# Approximate values from a learned model for real and hypothetical materials (not first-principles results)

Within ML-r2SCAN+rVV10, tetragonal SmSF(001) on rhombohedral Ba2PCl(0001) (remark: this method failed a lab check) is found to have a separation work of 0.44 J/m^2.
cubic MgCu2(100) on orthorhombic Te2SO7(010) was studied in ML-r2SCAN+rVV10 (remark: this method failed a lab check), where its separation work equals 1.06 J/m^2.